Rough figures, taken from calculations and perturbed at random.

The entry for a Li–N defect pair (Li(Zn)–N(O)) in wurtzite ZnO (P6_3mc) (remark: a level of Li_Zn(0) may be missing; Li_Zn probably holds its hole too weakly here) records the approximate DFT-HSE06 E_b for neutral defects (isolated defects minus complex) as about 0.37 eV.
The approximate DFT-HSE06 result for the E_b for neutral defects (isolated defects minus complex) of a Pt–Sb defect pair (Pt(Si)–Sb(Si)) in diamond cubic Si is about 1.01 eV.
Note that the approximate DFT-HSE06 E_b for neutral defects (isolated defects minus complex) for a Ge–vacancy defect pair (Ge(Zr)–v(Zr)) in baddeleyite (ZrO2) (remark: the host may rearrange around Ge_Zr–v_Zr(0); the host may rearrange around v_Zr(0); v_Zr can rearrange into a lower defect) is about 0.94 eV.
Modelling a Si–vacancy defect pair (Si(Sb)–v(Sb)) in GaSb-I (remark: Si_Sb–v_Sb can rearrange into a lower defect; v_Sb can rearrange into a lower defect) with approximate DFT-HSE06, one finds that the E_b for neutral defects (isolated defects minus complex) is about 0.5 eV.
Next is a Mn–O defect pair (Mn(Ga)–O(N)) in wurtzite GaN, where approximate DFT-HSE06 puts the E_b for neutral defects (isolated defects minus complex) at 2.31 eV.
The approximate DFT-HSE06 result for the E_b for neutral defects (isolated defects minus complex) of Si on Ga's site next to interstitial H in wurtzite GaN (P63mc) is 1.8 eV.
Applied to Lu on Hf's site next to Lu on Hf's site in monoclinic HfO2 (P21/c) (remark: the host may rearrange around Lu_Hf–Lu_Hf(0)), approximate DFT-HSE06 gives the E_b for neutral defects (isolated defects minus complex) as about 1.31 eV.
Using approximate DFT-HSE06, we find that the E_b for neutral defects (isolated defects minus complex) for a B–vacancy defect pair (B(C)–v(C)) in β-SiC is about 2.77 eV.
With exchange and correlation described by approximate DFT-HSE06, the E_b for neutral defects (isolated defects minus complex) for a C–N defect pair (C(O)–N(O)) in baddeleyite (ZrO2) (remark: a level of C_O–N_O may be missing) is 2.93 eV.
Approximate DFT-HSE06 E_b for neutral defects (isolated defects minus complex) for N on O's site next to Sr on Hf's site in HfZrO4 (Pc, an ordered alloy): 3.20 eV.
In the approximate DFT-HSE06 description of an As–In defect pair (As(Ge)–In(Ge)) in diamond-cubic Ge (Fd-3m), the E_b for neutral defects (isolated defects minus complex) is about 1.17 eV.
Method: approximate DFT-HSE06; property: E_b for neutral defects (isolated defects minus complex); structure: an In–Si defect pair (In(Hf)–Si(Hf)) in baddeleyite-type HfO2; value: 0.60 eV.
The E_b for neutral defects (isolated defects minus complex) for a Ti–vacancy defect pair (Ti(Hf)–v(O)) in baddeleyite-type HfO2, according to approximate DFT-HSE06, is about 1.16 eV.
